Properties predicted by machine learning for real and hypothetical materials (not first-principles results)

When the (011) face of Pb2HfS in Pnna is calculated with ML-r²SCAN+rVV10, the γ_surf is 0.56 J/m2.
When C(N) in beryllium silicon nitride (BeSiN2) in Pna21 is calculated with ML-r²SCAN with HSE06 band edges (remark: further charges may be stable), the (0/−) acceptor level above the valence band is 2.13 eV.
When RhAgTe4 in Cmcm is calculated with ML-r²SCAN+rVV10, the E_f is -0.20 eV atom⁻¹.
When the (100) face of calcium carbide (CaC2) in P-1 is calculated with ML-DFT (r2SCAN), the ionization energy is 3.58 eV.
When the largely disordered CaCd/a-Al2O3 interface, with 7 O/nm² at the interface is calculated with ML-DFT (r2SCAN) (remark: a learned potential made the glass), the ideal work of separation with unrelaxed surfaces is 2.77 J/m2.
We ran ML-r²SCAN+rVV10 on Na(110) in contact with AlPO4(10−12) (remark: this method failed a lab check) and found that its work of interfacial separation per unit area is 0.53 J/m2.
When YVO4(110) [I41/amd]/Ti2N(111) [P42/mnm] is calculated with ML-r²SCAN+rVV10 (remark: this method failed a lab check), the interface separation energy is 2.94 J/m2.
We ran ML-r²SCAN+rVV10 on C9H13N3OSV in P21 and found that its hole eff. mass is 16.0 m_e.
When P42/mnm FeF2(110) on R-3m RbLuSe2(10-11) is calculated with ML-r²SCAN+rVV10 with HSE06 band edges, the VBM of the film relative to the substrate is -0.47 eV.
When Nb2BN in F-43m is calculated with ML-DFT (r2SCAN), the predicted energy band gap is 0.00 eV.
We ran ML-r²SCAN+rVV10 on BaTiO3(110) [P4mm]/TaRu(101) [P4/mmm] (remark: this method failed a lab check) and found that its interface separation energy is 2.44 J/m2.
When CaIn2As2 in R-3m is calculated with ML-hybrid DFT (HSE06), the predicted energy band gap is 0.44 eV.
We ran ML-DFT (r2SCAN) on the (114) face of Al2UGe2 in I4/mmm and found that its vacuum work function is 3.99 eV.
When Ti2W3Ga3 in Pmmm is calculated with ML-DFT (r2SCAN), the ωp is 3.40 eV.
When the (100) face of Sc5BiTl2Te10 in C2/m is calculated with ML-DFT (r2SCAN), the ionization energy is 4.73 eV.
When amorphous Ge34Sb20Se36Te10 is calculated with ML-r²SCAN+D3 (remark: a learned potential made the glass), the energy of formation (E_form) is -0.05 eV atom⁻¹.
We ran ML-r²SCAN+rVV10 on I41/a ZrGeO4(001) on Pnnm FeAs2(010) (remark: this method failed a lab check) and found that its interface separation energy is 0.55 J/m2.
We ran ML-r²SCAN+rVV10 on amorphous Zn0.51Si0.24W0.2Ge0.05Ox (remark: a learned potential made the glass) and found that its Young's modulus E is 63 GPa.
When a-Zr0.8Ta0.2O2.1/single-layer MoS2 is calculated with ML-r²SCAN with hybrid band edges (remark: a learned potential made the glass; this method failed a lab check), the conduction band discontinuity (barrier for electrons) is 1.65 eV.
We ran ML-r²SCAN+U and HSE06 on Co4Mn2Zn4K2O15 in Imm2 and found that its ε∞ is 4.71.
We ran ML-r²SCAN+rVV10 on neutral V(Zr) in Zr5As11O23 in P1 (Zr-rich regime) and found that its E_f is 5.70 eV.
We ran ML-r²SCAN+U on the (310) surface of Ag2I3NO11 in Pbcn and found that its ionization energy is 6.54 eV.
We ran ML-DFT (r2SCAN) on the (0001) surface of Ge6Cd4Tl2N3 in P3m1 and found that its γ_surf is 0.20 J/m2.
We ran ML-r²SCAN+rVV10 with HSE06 band edges on the Os(0001)/single-layer WSSe (S side down) junction (remark: this method failed a lab check) and found that its electron barrier height is 0.65 eV.